ML estimates for possibly hypothetical materials (not simulated directly).

Q: What does ML-r2SCAN+rVV10 with HSE06 band edges give for the cubic BaO (100)/tetragonal Ga2AsP (100) [zincblende (110)] interface, fit 2?
A: The CBO (BaO − Ga2AsP) is 0.0 eV.

Q: What does ML-r2SCAN+rVV10 give for Al1 Ga1 Hg1 Te4 in No. 82?
A: The conduction-band effective mass along c is 0.3 m0.